Estimates for ideal, clean interfaces

Compound  Method  Remark  Result
I4/mcm W2B(101) on Pm-3m MgAu(110)  estimated r²SCAN+rVV10  -  interface separation energy 2.9 J m⁻²
film of body-centered cubic Na(100) on cubic NdB₆(111)  estimated r²SCAN+rVV10  -  interface separation energy 0.8 J m⁻²
CuAu(101)/HfSi₂(101) (C49 type)  estimated r²SCAN+rVV10  this method has passed no lab check, and failed one on pairs that react  work of interfacial separation per unit area 2.5 J m⁻²
film of orthorhombic NbB(010) on orthorhombic ScAlN₂(010) [wurtzite (10-10)]  estimated r²SCAN+rVV10  this method failed a lab check: work of separation  interface separation energy 2.6 J m⁻²